Estimated by a model fitted to DFT

Q: What does ML-predicted DFT-HSE06 give for Be substituting for Ga paired with a Cl interstitial defect in ZB gallium arsenide (remark: shallow levels aren't counted)?
A: The transition level ε(−/2−) measured down from the CBM is 0.19 eV.

Task: estimate the ML-estimated DFT-HSE06 result for Y substituting for Al paired with a Li interstitial defect in θ-alumina in C2/m (remark: shallow levels aren't counted).
Answer: transition level ε(+/−) measured down from the CBM 0.54 eV

Q: What does ML-predicted DFT-HSE06 give for Be substituting for In paired with a K interstitial defect in bixbyite indium oxide (remark: shallow levels aren't counted)?
A: The transition level ε(+/0) measured down from the CBM is 1.79 eV.

Q: What does ML-DFT-HSE06 give for Mn substituting for Hf paired with Zr substituting for Hf in monoclinic hafnium oxide (remark: shallow levels aren't counted)?
A: The transition level ε(+/0) measured down from the CBM is 4.61 eV.

Task: estimate the ML-DFT-HSE06 result for a missing Mo atom paired with a vanadium interstitial defect in 2H-molybdenum disulfide in P63/mmc (remark: shallow levels aren't counted).
Answer: transition level ε(+/0) measured down from the CBM 1.38 eV

Task: estimate the estimated DFT-HSE06 result for Fe substituting for Al paired with a H interstitial defect in rhombohedral perovskite lanthanum aluminate (remark: shallow levels aren't counted).
Answer: transition level ε(2+/+) measured down from the CBM 4.61 eV

Q: What does ML-DFT-HSE06 give for Ag substituting for Sr paired with Na substituting for Sr in antiferrodistortive strontium titanate (remark: shallow levels aren't counted)?
A: The transition level ε(0/−) measured down from the CBM is 2.86 eV.

Task: estimate the surrogate DFT-HSE06 result for As on O's site next to Hf on Zr's site in monoclinic ZrO2 in P21/c (remark: shallow levels aren't counted).
Answer: transition level ε(3+/2+) measured down from the CBM 3.09 eV

Task: estimate the surrogate DFT-HSE06 result for Br on O's site next to La on Ge's site in rutile GeO2 in P42/mnm (remark: shallow levels aren't counted).
Answer: transition level ε(+/0) measured down from the CBM 2.93 eV

Task: estimate the ML-DFT-HSE06 result for P substituting for O paired with Y substituting for Ti in rutile titanium dioxide in P42/mnm (remark: shallow levels aren't counted).
Answer: transition level ε(4+/0) measured down from the CBM 1.19 eV

Q: What does ML-DFT-HSE06 give for Lu substituting for Si paired with Sn substituting for Si in low quartz (silica) (remark: shallow levels aren't counted)?
A: The transition level ε(−/2−) measured down from the CBM is 0.69 eV.

Q: What does surrogate DFT-HSE06 give for a Co interstitial defect paired with a Cu interstitial defect in c-silicon (remark: shallow levels aren't counted)?
A: The transition level ε(2+/+) measured down from the CBM is 0.59 eV.